These calculated values have been blurred a little, so none is exact.

Checked the approximate r2SCAN partition energy (inside In0.5Ga0.5P less inside GaAs) for tin sitting on gallium or indium sites where the In0.5Ga0.5P layer meets the underlying GaAs(001) (1.56×10¹⁴ per cm²) and got about 0.0 eV.
Estimated partition energy (inside Si0.5Ge0.5 less inside Ge) for Na_i at the Si0.5Ge0.5/Ge(001) heterointerface (1.55×10¹⁴ per cm²) (remark: the alloy is an ordered stand-in) (approximate HSE06): 0.00 eV.
The approximate HSE06 functional places the partition energy (inside In0.5Ga0.5P less inside GaAs) for S in place of As or P at the interface of In0.5Ga0.5P on GaAs(001) (1.56×10¹⁴ per cm²) at about -0.19 eV.
The approximate r2SCAN value of the partition energy (inside Al0.25Ga0.75N less inside GaN) for Bi_N at the Al0.25Ga0.75N/GaN(0001) interface (2.85×10¹⁴ per cm²) is 0.36 eV.
For the partition energy (inside In0.5Ga0.5As less inside InP) for bismuth sitting on arsenic or phosphorus sites where the In0.5Ga0.5As layer meets the underlying InP(001) (1.43×10¹⁴ per cm²), the approximate HSE06 value is about -0.1 eV.
Approximate HSE06 partition energy (inside In0.5Ga0.5P less inside GaAs) for aluminum sitting on gallium or indium sites where the In0.5Ga0.5P layer meets the underlying GaAs(001) (1.56×10¹⁴ per cm²): -0.17 eV.
Evaluating the partition energy (inside In0.5Al0.5As less inside InP) for Fe in place of Al or In at the interface of In0.5Al0.5As on InP(001) (1.43×10¹⁴ per cm²) with approximate r2SCAN gives about -0.08 eV.
The partition energy (inside GaAs less inside Ge) that approximate r2SCAN assigns to F_i at the GaAs/Ge(001) heterointerface (1.55×10¹⁴ per cm²) is -0.4 eV.
Estimated partition energy (inside AlAs less inside GaAs) for Se_As at the AlAs/GaAs(001) interface (1.56×10¹⁴ per cm²) (approximate HSE06): about -0.2 eV.
Approximate r2SCAN puts the partition energy (inside AlN less inside GaN) for cadmium sitting on aluminum or gallium sites where the AlN layer meets the underlying GaN(0001) (2.85×10¹⁴ per cm²) at 0.08 eV.
In the case of Cu as an interstitial at the interface of Al0.5Ga0.5As on GaAs(001) (1.56×10¹⁴ per cm²), the partition energy (inside Al0.5Ga0.5As less inside GaAs) from approximate r2SCAN is -0.26 eV.
In the approximate HSE06 description of magnesium sitting on aluminum or gallium sites where the Al0.25Ga0.75N layer meets the underlying GaN(0001) (2.85×10¹⁴ per cm²), the partition energy (inside Al0.25Ga0.75N less inside GaN) is 0.12 eV.
If you need the partition energy (inside Ge less inside Si) for the Ge/Si(111) heterojunction with Pb on an interfacial Ge or Si site (1.95×10¹⁴ per cm²), approximate r2SCAN gives 0.01 eV.
Approximate HSE06 | Zn in place of Ga or In at the interface of In0.25Ga0.75N on GaN(0001) (2.85×10¹⁴ per cm²) | partition energy (inside In0.25Ga0.75N less inside GaN) | about -0.10 eV
Approximate r2SCAN partition energy (inside Si0.5Ge0.5 less inside Si) for magnesium occupying Ge or Si lattice sites at the interface of Si0.5Ge0.5 on (001)-oriented silicon (1.69×10¹⁴ per cm²) (remark: the alloy is an ordered stand-in): about -0.64 eV.
The short answer is that the approximate HSE06 partition energy (inside Si0.5Ge0.5 less inside Ge) for the Si0.5Ge0.5/Ge(001) heterojunction with an interfacial Ge or Si atom replaced by Bi (1.55×10¹⁴ per cm²) (remark: the alloy is an ordered stand-in) is about -0.1 eV.
Next is the Ge/Si(001) heterojunction with Bi on an interfacial Ge or Si site (1.69×10¹⁴ per cm²), where approximate HSE06 puts the partition energy (inside Ge less inside Si) at 0.0 eV.
